{"formula": "RaMn2N2", "sg": "I4/m", "xc": "ML-DFT-r2SCAN", "rigidity modulus [GPa]": 42.2}